Surrogate-model predictions

Q: What does estimated r2SCAN+rVV10 give for NiAl(110)/Ca-terminated CaTiO3(010) (orthorhombic perovskite structure) (remark: this method failed a lab check: a work of adhesion's change between two substrates)?
A: The work of separation is 1 J/m².

Task: estimate the estimated r2SCAN+rVV10 result for FeSi(110) [P213] covered by ZnTe(110) [F-43m].
Answer: work of separation 1.6 J/m²

Task: estimate the estimated r2SCAN+rVV10 result for Ba2BiSbO6(11-20) [R-3] covered by NbRuSb(110) [F-43m].
Answer: work of separation 2.2 J/m²

Task: estimate the estimated r2SCAN+rVV10 result for Er2O2Se(01-11) [P-3m1] covered by AgCl(100) [Fm-3m].
Answer: work of separation 0.8 J/m²

Task: estimate the estimated r2SCAN+rVV10 result for V2AlC(0001) [P63/mmc] covered by Hf(10-11) [P63/mmc].
Answer: work of separation 4.3 J/m²

Task: estimate the estimated r2SCAN+rVV10 result for Cu3PSe4(010) [Pmn21] covered by GaN(0001)A [P63mc].
Answer: work of separation 0.9 J/m²

Q: What does estimated r2SCAN+rVV10 give for SiO2(101) [I-42d] covered by SrN6(113) [Fddd]?
A: The work of separation is 1.1 J/m².

Q: What does estimated r2SCAN+rVV10 give for Pmmn RuB2(001) on Pm-3m CoAl(100)?
A: The work of separation is 5.5 J/m².

Q: What does estimated r2SCAN+rVV10 give for LaRh2(100) [Fd-3m] covered by Li(100) [Im-3m]?
A: The work of separation is 2.1 J/m².

Q: What does estimated r2SCAN+rVV10 give for Cu(001)/NiGe(011) (MnP structure) (remark: this method has passed no lab check, and failed one on pairs that react)?
A: The work of separation is 2.6 J/m².

Task: estimate the estimated r2SCAN+rVV10 result for YbSi2(10-11) [P6/mmm] covered by ScSb(100) [Fm-3m].
Answer: work of separation 1.1 J/m²

Q: What does estimated r2SCAN+rVV10 give for Cr3Si(100) [Pm-3n] covered by NdZn(111) [Pm-3m]?
A: The work of separation is 3.2 J/m².